Approximate values from a learned model for materials that may not exist (not calculations)

| compound | space group | theory | birefringence |
|---|---|---|---|
| cesium zinc trifluoride | P63/mmc | ML-HSE06 hybrid DFT | 0.01 |
| LiSbSe2 | R-3m | ML-r2SCAN, of the electrons alone, at long wavelengths | 0.93 |
| Tl2Ge2Te5 | C2/c | ML-r2SCAN and r2SCAN+rVV10 | 0.26 |
| La8FeAl7O24 | R-3 | ML-HSE06, of the electrons alone, at long wavelengths | 0.02 |
| CaMoON2 | Pna21 | ML-r2SCANh, of the electrons alone, at long wavelengths | 0.46 |
| LaNb3O9 | P21/m | ML-HSE06 hybrid DFT | 0.13 |
| Cu2InScS4 | I-4 | ML-r2SCAN meta-GGA | 0.03 |
| YH2Br | P3221 | ML-HSE06 hybrid DFT | 0.12 |
| CuScTe2 | I-42d | ML-HSE06+D3, of the electrons alone, at long wavelengths | 0.05 |
| MgHgSi2P4 | Pc | ML-HSEsol, of the electrons alone, at long wavelengths | 0.07 |
| Li2GeSe3 | Cc | ML-r2SCANh, of the electrons alone, at long wavelengths | 0.09 |
| Na2Hf4Si4Mo3O26 | R3m | ML-r2SCAN, of the electrons alone, at long wavelengths | 0.03 |